ML estimates for known or invented materials:

| Formula | Theory | ρ_mass [g/cc] |
|---|---|---|
| amorphous Si37Ti34Sr29 oxide | an ML model of a learned potential | 3.60 |